CaLuNi5B4 in P4, No. 75 was studied in ML-r²SCAN, where its g(E_F) equals 0.501 per eV per atom.

Within ML-r²SCAN, Lu3La4S8 in C2/m, No. 12 is found to have a g(E_F) of 0.370 per eV per atom.

Within ML-r²SCAN, CaV3Si6W2 in C2/c, No. 15 is found to have a g(E_F) of 0.453 per eV per atom.

Within ML-r2SCAN+rVV10, La6Zr2SbSe3 in R3, No. 146 is found to have a g(E_F) of 0.696 per eV per atom.

Within ML-r²SCAN, BaRh4ZnBi2 in P4/mmm, No. 123 is found to have a g(E_F) of 0.472 per eV per atom.

Sm2Ta2O5Te2 in I4/mmm, No. 139 was studied in ML-r²SCAN, where its g(E_F) equals 0.235 per eV per atom.

Within ML-r²SCAN, Sr2YPt4Fe3 in P-4m2, No. 115 is found to have a g(E_F) of 0.582 per eV per atom.

La2Y3In4 in P2_1/c, No. 14 was studied in ML-r²SCAN, where its g(E_F) equals 0.614 per eV per atom.

Within ML-r²SCAN, Ca4MgZn in F-43m, No. 216 is found to have a g(E_F) of 0.86 per eV per atom.

Within ML-r²SCAN, Al3V14Re6Au3C10 in P-6m2, No. 187 is found to have a g(E_F) of 0.487 per eV per atom.

Ba2Ca2Mg2Co9Ni9 in P6_3mc, No. 186 was studied in ML-r²SCAN, where its g(E_F) equals 0.695 per eV per atom.

NbVSi7Ag3As9 in I-4m2, No. 119 was studied in ML-r²SCAN, where its g(E_F) equals 0.172 per eV per atom.

Within ML-r²SCAN, La4Ru7Sb6 in Im-3m, No. 229 is found to have a g(E_F) of 0.522 per eV per atom.

Within ML-r²SCAN, MgZrPd2 in P4/mmm, No. 123 is found to have a g(E_F) of 0.599 per eV per atom.

Within ML-r2SCAN+rVV10, Sr3PtAg in C2/m, No. 12 is found to have a g(E_F) of 0.550 per eV per atom.

Nb4Ir5Ni in Pmmm was studied in ML-r²SCAN, where its g(E_F) equals 0.75 per eV per atom.

Within ML-r²SCAN, Rh3Au2Si in Cm, No. 8 is found to have a g(E_F) of 0.72 per eV per atom.

Sr4Zn3In in P4/mmm was studied in ML-r²SCAN, where its g(E_F) equals 0.629 per eV per atom.

Sc4RhCu2Al in R-3m, No. 166 was studied in ML-r²SCAN, where its g(E_F) equals 0.584 per eV per atom.

Within ML-r²SCAN, Ti2Re3Al in P63/mmc is found to have a g(E_F) of 0.588 per eV per atom.

BaRh(PO4)2 in C2/m, No. 12 was studied in ML-r²SCAN, where its g(E_F) equals 0.205 per eV per atom.

Within ML-r²SCAN, InRh4Sn6 in P6/mmm, No. 191 is found to have a g(E_F) of 0.366 per eV per atom.

ScHfZn2 in P4/mmm was studied in ML-r²SCAN, where its g(E_F) equals 0.678 per eV per atom.

Within ML-r2SCAN+rVV10, AgY2O2 in I4/mmm, No. 139 is found to have a g(E_F) of 0.170 per eV per atom.

Ca4TaGa4Cu8Si6 in P4/mmm was studied in ML-r²SCAN, where its g(E_F) equals 0.302 per eV per atom.

SrAlGeBr in P4/nmm was studied in ML-r²SCAN, where its g(E_F) equals 0.074 per eV per atom.

Within ML-r²SCAN, LaMn6Sn4Al2 in P6/mmm, No. 191 is found to have a g(E_F) of 0.559 per eV per atom.

Within ML-r²SCAN, RuZnB in Cmcm, No. 63 is found to have a g(E_F) of 0.290 per eV per atom.

Within ML-r²SCAN, La2Fe3ZnGa4 in P21/m is found to have a g(E_F) of 0.540 per eV per atom.

Within ML-r2SCAN+U, CaCu3MnBi3O12 in Pmma, No. 51 is found to have a g(E_F) of 0.144 per eV per atom.

AlTe3 in Pmm2, No. 25 was studied in ML-r2SCAN+rVV10, where its g(E_F) equals 0.285 per eV per atom.

Sc3Ti3Cr3B2Pd2 in P-1 was studied in ML-r²SCAN, where its g(E_F) equals 0.542 per eV per atom.